crystal  space group  system  functional  remark  result
CuAuAl2Te4  I-4  -  ML-r²SCAN  -  estimated energy band gap 1.22 eV
ScCuNa₂Br₇  Pnma  -  ML-r²SCAN  -  ΔHf -1.45 eV per atom
a-Sb–Se (3 at.% Sb and 97 at.% Se)  -  -  ML-r²SCAN  a learned potential made the glass  static relative permittivity εr 8.9
RhCu₃KS  P3m1  -  ML-r2SCAN+rVV10  -  ΔHf -0.21 eV per atom
PdGe/BAs(110) Schottky contact  -  -  ML-r²SCAN  -  areal energy density of the interface 1.33 J m⁻²
Sc₃Cu deposited on a-ZrO₂  -  -  ML-r²SCAN  a learned potential made the glass  work per unit area to separate the interface without relaxation 4.75 J m⁻²
Ag₄Rh₄Ca₃  Immm  -  ML-r²SCAN  -  ΔHf -0.20 eV per atom
SnTiSr₂O₆  P2₁/c  (0 0 1)-oriented surface  ML-RPBE  -  chlorine adsorption energy calculated with the RPBE functional -0.29 eV
CoSi₂(110)/monolayer MoSe₂ junction  -  -  ML-r2SCAN+rVV10 with HSE06 band edges  this method failed a lab check  electron injection barrier 0.68 eV
PSe  R3m  -  ML-r2SCAN and r2SCAN+rVV10  -  low-frequency dielectric constant 9.5
Y₃Hf₂ScN₆  R-3  -  ML-r²SCAN  -  estimated energy band gap 0.00 eV
a-AlSiTiOx (Al:Si:Ti = 53:38:9)  -  -  an ML model of a learned potential  -  ρ 2.62 g/cm^3
MgSiO₃  C2/c  Cl substituting for O  ML-HSE06  further charges may be stable  acceptor ionization energy (0/-) 5.82 eV
t-ZrO₂(001)/hexagonal perovskite Ba₅Ta₄O₁₅(0001) heterojunction  -  -  ML-r2SCAN+rVV10 with HSE06 band edges  -  valence band offset ΔEv (positive if lower in Ba₅Ta₄O₁₅) -1.82 eV
Sb3In2N2  P-3m1  (01-11) surface  ML-r²SCAN  -  surface energy γ 0.25 J m⁻²
Ga₄AgPd  Fddd  -  ML-r²SCAN  -  Drude plasma energy ħΩ_p 6.68 eV